These calculated values have been blurred a little, so none is exact

Task: estimate the approximate HSE06 result for F on O's site next to N on O's site in sinoite (Si2N2O).
Answer: energy gain upon F_O(+1) + N_O(0) → F_O–N_O(+1) 0.52 eV

Q: What does approximate HSE06 give for a missing carbon atom beside chlorine in place of one carbon atom in 4H-SiC (space group P63mc) (remark: Cl_C–v_C(0) has rearranged away from the named sites)?
A: The defect-pair binding energy for Cl_C(0) + v_C(0) → Cl_C–v_C(0) is 3.28 eV.

Task: estimate the approximate HSE06 result for a complex of O in place of one P atom and a missing P atom in zinc-blende InP (remark: the host may rearrange around O_P–v_P(0)).
Answer: binding energy (positive if they attract) (between neutral defects) 1.04 eV

Q: What does approximate HSE06 give for a magnesium atom occupying a carbon site next to substitutional sulfur on the carbon sublattice in cubic diamond (C)?
A: The binding energy (positive if they attract) (between neutral defects) is 7.31 eV.

Q: What does approximate HSE06 give for Ga on Sn's site next to Ga on Sn's site in cassiterite (SnO2)?
A: The energy gain upon Ga_Sn(0) + Ga_Sn(0) → Ga_Sn–Ga_Sn(0) is 0.3 eV.

Task: estimate the approximate HSE06 result for a carbon atom occupying a germanium site paired with a H_i interstitial in diamond-cubic Ge (space group Fd-3m).
Answer: neutral binding energy 1.32 eV

Q: What does approximate HSE06 give for a single H interstitial paired with the F-on-O substitution at nearest-neighbour distance in rhombohedral LaAlO3?
A: The energy gain upon F_O(+1) + H_i(-1) → F_O–H_i(0) is 0.99 eV.

Task: estimate the approximate HSE06 result for the S_O-Zr_Ga complex in monoclinic Ga2O3.
Answer: binding energy (positive if they attract) (S_O(+2) + Zr_Ga(+1) → S_O–Zr_Ga(+3)) -1.09 eV

Q: What does approximate HSE06 give for Ti on the Hf sublattice immediately neighbouring a single F atom replacing O in HfO2 (space group Pca21) (remark: the host may rearrange around Ti_Hf(+2))?
A: The Fermi-level-dependent binding energy at the host's own trapped hole's level is -0.15 eV.

Task: estimate the approximate HSE06 result for C in place of one N atom paired with a P_N substitution in wurtzite GaN (space group P63mc).
Answer: pair binding energy (C_N(-1) + P_N(0) → C_N–P_N(-1)) -0.16 eV

Q: What does approximate HSE06 give for the C_N substitutional defect next to the Be_Al substitutional defect in wurtzite AlN?
A: The binding energy of the pair in charge state -2 is -1.06 eV.

Task: estimate the approximate HSE06 result for a nearest-neighbor pair of Zn on the Si site and Zn in place of one Si atom in silicon.
Answer: binding energy in the neutral charge state 1.63 eV

Q: What does approximate HSE06 give for Ga on Hf's site next to Ta on Hf's site in Hf0.5Zr0.5O2 in hafnia's polar orthorhombic form, with Hf and Zr in alternate (001) planes?
A: The binding energy (positive if they attract) (Ga_Hf(-1) + Ta_Hf(0) → Ga_Hf–Ta_Hf(-1)) is 0.1 eV.

Q: What does approximate HSE06 give for the Ge_Si substitutional defect and substitutional Ge on the Si site side by side in β-Si3N4 (space group P63/m) (remark: Ge_Si–Ge_Si(-4) has rearranged away from the named sites; Ge_Si–Ge_Si(-4) may not be converged; some electrons of Ge_Si–Ge_Si(-4) may be the host's own)?
A: The fixed-charge binding energy (q = -4) is -1.2 eV.

Task: estimate the approximate HSE06 result for P occupying one S site with an interstitial H atom as its nearest neighbour in 2H-MoS2 (space group P63/mmc).
Answer: binding energy (positive if they attract) (Fermi level at mid-gap) 1.55 eV

Task: estimate the approximate HSE06 result for Zr on In's site next to a vacancy of O in bixbyite In2O3.
Answer: defect-pair binding energy for Zr_In(+1) + v_O(+2) → Zr_In–v_O(+3) -1.35 eV

Task: estimate the approximate HSE06 result for the nearest-neighbour pair of a single Zn vacancy and a single Sn atom replacing Ga in InGaZnO4 (space group P2/m) (an ordered alloy).
Answer: binding energy with the Fermi level at mid-gap 1.65 eV

Task: estimate the approximate HSE06 result for Sr substituting for Zr next to Ti replacing a Zr atom in monoclinic ZrO2.
Answer: binding energy with the Fermi level at mid-gap 0.58 eV

Q: What does approximate HSE06 give for the Mg-on-Ti substitution and the Sc-on-Ti substitution side by side in tetragonal SrTiO3 (remark: sensitive to the host's soft mode; the perfect host can distort, which the reference lacks; Mg_Ti–Sc_Ti(-1) has rearranged away from the named sites; the host may rearrange around Mg_Ti–Sc_Ti(-1); the host may rearrange around Mg_Ti(0))?
A: The pair binding energy (Mg_Ti(0) + Sc_Ti(-1) → Mg_Ti–Sc_Ti(-1)) is -0.4 eV.

Task: estimate the approximate HSE06 result for a complex of a Li_Zn substitution and a Na_Zn substitution in wurtzite ZnO (space group P63mc) (remark: Li_Zn probably holds its hole too weakly here; a level of Na_Zn may be missing).
Answer: charge-conserving binding energy for Li_Zn(-1) + Na_Zn(-1) → Li_Zn–Na_Zn(-2) -0.68 eV

Task: estimate the approximate HSE06 result for the Sn_Si substitutional defect immediately neighbouring a single As atom replacing Si in α-quartz SiO2 (space group P3221) (remark: the host may rearrange around As_Si–Sn_Si(-1)).
Answer: binding energy (positive if they attract) (As_Si(-1) + Sn_Si(0) → As_Si–Sn_Si(-1)) 0.84 eV

Task: estimate the approximate HSE06 result for the Al_Si-F_O pair in zircon-type ZrSiO4.
Answer: binding energy (positive if they attract) (Al_Si(-1) + F_O(0) → Al_Si–F_O(-1)) 0.5 eV

Task: estimate the approximate HSE06 result for hafnium on the aluminum site next to a Mg_Al substitution in θ-Al2O3.
Answer: complex binding energy for total charge 0 1.07 eV

Task: estimate the approximate HSE06 result for Ga on Ti's site next to interstitial H in rutile TiO2 (remark: sensitive to the host's soft mode).
Answer: neutral complex dissociation energy 2.64 eV

Q: What does approximate HSE06 give for the Ta_W-H_i pair in 2H-WSe2 (space group P63/mmc)?
A: The binding energy (positive if they attract) (Fermi level at the valence band's top) is 0.36 eV.

Q: What does approximate HSE06 give for one N atom in place of a host O atom as a nearest neighbour of one Si atom in place of a host Ge atom in quartz-type GeO2?
A: The fixed-charge binding energy for N_O(+1) + Si_Ge(0) → N_O–Si_Ge(+1) is -0.2 eV.

Q: What does approximate HSE06 give for an interstitial H atom next to one In atom in place of a host Cd atom in zinc-blende CdTe (space group F-43m)?
A: The pair binding energy at total charge 0 is 0.69 eV.

Task: estimate the approximate HSE06 result for S on As's site next to Si on In's site in In0.5Ga0.5As, with In and Ga in alternate (001) planes (the real alloy is mostly random).
Answer: binding energy for E_F pinned at mid-gap -0.79 eV

Task: estimate the approximate HSE06 result for a single Zn vacancy paired with a single Zn vacancy at nearest-neighbour distance in cubic ZnSe (remark: v_Zn–v_Zn(0) can rearrange into a lower defect; the host may rearrange around v_Zn–v_Zn(0); v_Zn–v_Zn can rearrange into a lower defect; the host may rearrange around v_Zn(+1)).
Answer: binding energy with the Fermi level at the valence band's top 1.55 eV

Task: estimate the approximate HSE06 result for In occupying one Ga site adjacent to the C_As substitutional defect in zinc-blende GaAs.
Answer: complex binding energy, C_As(-1) + In_Ga(0) → C_As–In_Ga(-1) -0.14 eV

Q: What does approximate HSE06 give for Hf on La's site next to interstitial H in hexagonal La2O3 (remark: a level of Hf_La–H_i(-2) may be missing)?
A: The binding energy (attraction positive) for Hf_La(-1) + H_i(-1) → Hf_La–H_i(-2) is 0.12 eV.

Q: What does approximate HSE06 give for Be on B's site next to C on N's site in c-BN?
A: The binding energy (positive if they attract) (Fermi level at the valence band's top) is 1.89 eV.